Ba5S2Ti2O5 [P4/nmm] was studied in ML-DFT-r2SCAN, where its compression modulus equals 70 GPa. Within ML-DFT-r2SCAN, cubic CoLiO2 [Fd-3m] is found to have a compression modulus of 170 GPa.